Properties predicted by machine learning (not calculations).

Sr2CrHfO6 [I4/m] by ML-r2SCAN+U → mean electron mass 0.97 electron masses
LiBr(100) grown on InGa3N4(010) [wurtzite (11-20)] by ML-r2SCAN+rVV10 with HSE06 band edges → valence offset (film less substrate) -1.38 eV
Y3Pt2Sn3 [Cmcm], (111) surface by ML-r2SCAN → surface energy 1.08 J/m²
glassy Al0.58Si0.22Bi0.2O1.61 by ML-r2SCAN+rVV10 (remark: a learned potential made the glass) → density 4.36 g/cm³